Approximate values: calculated results with some random noise added.

The short answer is that the approximate r2SCAN+rVV10 with HSE06 band edges hole Schottky barrier for the Cu<sub>3</sub>Al(001)/WO<sub>3</sub>(001) contact (remark: this method failed a lab check: a barrier's change between two metals on one substrate) is 2.62 eV.
For a system consisting of a Ge(110)/AlF<sub>3</sub>(10-14) stack, the approximate r2SCAN+rVV10 interfacial work of separation is 0.5 J m⁻².
The change in electron Schottky barrier height that approximate r2SCAN (VASP, unrelaxed, k points: 4) assigns to substitutional Se on Si site 2 (1 Ge and 3 Si neighbors) in layer 5 of the a-Ti<sub>0.50</sub>(Si,Ge)0.50/Si<sub>0.5</sub>Ge<sub>0.5</sub> interface (sample 13) is -0.75 eV.
When a GaN/Ga<sub>0.8125</sub>In<sub>0.1875</sub>N heterostructure, coherently strained to (10−10)-oriented GaN is treated with approximate HSE06 + spin-orbit coupling, the barrier height for electrons going from GaN to In<sub>0.1875</sub>Ga<sub>0.8125</sub>N is -0.41 eV.
For Ga migration by the vacancy mechanism in SiC (P63mc, 4H, on Si's site, paired with a vacancy of Si, charge -2, unpaired electrons: 3) (remark: The lowest form has the vacancy as far from the guest as the definition allows, so they may repel, and be kept together only by the definition; At the lowest form or the saddle a carrier is only weakly bound, and spreads over much of the supercell; If the spin changes on the way, to 1 unpaired electrons, the barrier in r2SCAN could be as low as 3.64 eV; If the spin changes on the way, to 1 unpaired electrons, the barrier in HSE06 could be as low as 3.52 eV), the approximate r2SCAN meta-GGA migration energy in the (0 0 1) plane is 3.9 eV.
Approximate r2SCAN meta-GGA migration energy in the (0 0 1) plane for interstitial Pd diffusion in corundum Al<sub>2</sub>O<sub>3</sub> (#167, net charge 0): 1.56 eV.
Our approximate HSE06 hybrid DFT estimate of the interface segregation energy with respect to a bulk-like site in Al<sub>0.25</sub>Ga<sub>0.75</sub>N for tellurium substituted for nitrogen at the interface of Al<sub>0.25</sub>Ga<sub>0.75</sub>N grown on GaN(0001) (2.85 x 10^14 cm^-2) is -0.22 eV.
In the case of the AlGaAs<sub>2</sub>(100) [zincblende (110)]/BAs(110) interface, the barrier height for holes going from AlGaAs<sub>2</sub> to BAs from approximate r2SCAN+rVV10 with HSE06 band edges is about -0.35 eV.
The 3D migration energy barrier E<sub>m</sub> for interstitial Sn diffusion in zinc-blende ZnTe (#216, net charge 0), according to approximate HSE06 hybrid DFT, is about 0.8 eV.
The approximate r2SCAN+rVV10 functional places the interfacial work of separation for a ZrRh<sub>3</sub>(100)/hexagonal C(0001) stack at 1.6 J m⁻².
With the approximate HSE06 + spin-orbit coupling functional, the segregation energy relative to the bulk for the arsenic dopant occupying silicon site 7 (surrounded by 7 Ti, 2 Ge and 1 Si) in the film of an a-Ti<sub>0.50</sub>(Si,Ge)0.50-on-Si<sub>0.5</sub>Ge<sub>0.5</sub> contact (wide sample 3) works out to about -1.26 eV.
Question: For B migration by the interstitial mechanism in TaN (P-6m2, WC-type), what is the migration energy in the (0 0 1) plane in approximate r2SCAN meta-GGA? Answer: 0.6 eV.
Going by approximate r2SCAN meta-GGA, the interface segregation energy with respect to a bulk-like site in InP for Cu as an interstitial at the interface of In0.5Ga0.5As on InP(001) (1.43×10¹⁴ per cm²) should be about 0.0 eV.
[approximate HSE06 + spin-orbit coupling] The barrier height for electrons going from AlAs<sub>0.3125</sub>P<sub>0.6875</sub> to AlP for an AlP<sub>0.6875</sub>As<sub>0.3125</sub>/AlP heterostructure, coherently strained to (001)-oriented GaAs is about -0.1 eV.
The predicted free energy of solute segregation to grain boundaries for vanadium solute in Ti at 600 K, using approximate r2SCAN meta-GGA, is -0.07 eV.
Result for Mg in place of Ge or Si at the interface of Si0.5Ge0.5 on Si(001) (1.69×10¹⁴ per cm²) (remark: the alloy is an ordered stand-in), approximate r2SCAN meta-GGA level, dopant segregation energy (interface minus Si bulk): -0.5 eV.
We report the approximate r2SCAN+rVV10 with HSE06 band edges barrier height for electrons going from KErS<sub>2</sub> to Be<sub>2</sub>C for the Be<sub>2</sub>C(111)/KErS<sub>2</sub>(0001) interface (remark: 4f levels left out) as -2.5 eV.
